The ML-estimated volume modulus of Co0.85Ga0.15Te1.77 (P-3m1, trigonal) lies near 78 GPa.